Surrogate-model predictions

Compound; Functional; Remark; Interfacial work of separation [J/m2]
β-W (111)/InN (0001)B interface; surrogate r2SCAN+rVV10; this method failed a lab check: work of separation; 4.81
Cr₃C₂ (100)/AlInP₂ (112) [zincblende (110)] interface; surrogate r2SCAN+rVV10; this method failed a lab check: work of separation; 2.87
ZrW₂ (110)/WO₃ (001) interface; surrogate r2SCAN+rVV10; this method failed a lab check: work of separation; 2.58
SnS₂ (0001)/AlN (0001)B interface; surrogate r2SCAN+rVV10; -; 0.81
PtCoO₂ (011̄2)/TaIrTe₄ (001) interface; surrogate r2SCAN+rVV10; -; 0.77
Cu (111)/Pt₂Te₃ (0001) interface; surrogate r2SCAN+rVV10; -; 1.39
Cu₂GeTe₃ (101)/cubic C (111) interface; surrogate r2SCAN+rVV10; this method failed a lab check: work of separation; 2.75
Ga₂Te₅ (121)/HgCdO₂ (111̄) interface; surrogate r2SCAN+rVV10; -; 0.65
CaPtF₆ (011̄2)/CuInO₂ (011̄2) interface; surrogate r2SCAN+rVV10; -; 0.65
TaIr₃ (100)/Pd₇Se₄ (010) interface; surrogate r2SCAN+rVV10; -; 3.62
MgO₂H₂ (0001)/AlN (0001)B interface; surrogate r2SCAN+rVV10; -; 1.59
Ti (0001)/Ta-terminated TaN (101̄2) (tungsten carbide type) interface; surrogate r2SCAN+rVV10; this method has passed no lab check, and failed one on pairs that react; 4.23
Ta₃Al₂C (110)/Rb₂PtCl₆ (110) interface; surrogate r2SCAN+rVV10; this method failed a lab check: work of separation; 1.39
LaRu₂ (100)/NdZn (100) interface; surrogate r2SCAN+rVV10; -; 3.24
Mo₃Ge (110)/hexagonal La (0001) interface; surrogate r2SCAN+rVV10; -; 3.29
Ni₃Sn₄ (100)/Nb₃Sn (100) interface; surrogate r2SCAN+rVV10; -; 3.5
Nb₃Ge (111)/Sr (101̄0) interface; surrogate r2SCAN+rVV10; -; 1.94
Nb₅N₆ (0001)/Ti₂AlN (0001) interface; surrogate r2SCAN+rVV10; -; 2.36
LuNiSb (110)/NaO (101̄0) interface; surrogate r2SCAN+rVV10; -; 2.09
I4/mmm TaNi2(001) on Pm-3m ZrRu(110); surrogate r2SCAN+rVV10; -; 4.39
Cr₃C₂ (001)/CsCl (110) interface; surrogate r2SCAN+rVV10; this method failed a lab check: work of separation; 0.59
Fm-3m Pd(111) on Pm-3m TmAu(111); surrogate r2SCAN+rVV10; -; 3.78
Co₂FeAl (111)/TiSi₂ (001) [Cmcm] interface; surrogate r2SCAN+rVV10; -; 4.18
Cmcm VB(010) on F-43m CdSe(111)A; surrogate r2SCAN+rVV10; this method failed a lab check: work of separation; 2.15
SrSn (001)/Lu₂Si₂O₇ (010) interface; surrogate r2SCAN+rVV10; this method failed a lab check: work of separation; 1.05
Ti₂InN (101̄0)/ScPdSb (110) interface; surrogate r2SCAN+rVV10; this method failed a lab check: work of separation; 1.36
Al (110)/TiNiSn (110) interface; surrogate r2SCAN+rVV10; this method failed a lab check: work of separation; 2.79
ScGe (001)/rhombohedral LaAlO₃ (112̄0) interface; surrogate r2SCAN+rVV10; this method failed a lab check: work of separation; 1.65
Ni (111)/calcium hexaboride-type YB₆ (111) interface; surrogate r2SCAN+rVV10; this method has passed no lab check, and failed one on pairs that react; 3.14
Tm (101̄1)/Be (0001) interface; surrogate r2SCAN+rVV10; -; 3.07
GdScO₃ (100)/Bi₂S₃ (100) interface; surrogate r2SCAN+rVV10; -; 0.68
Mo₃Ge (110)/AgInSe₂ (110) interface; surrogate r2SCAN+rVV10; this method failed a lab check: work of separation; 2.56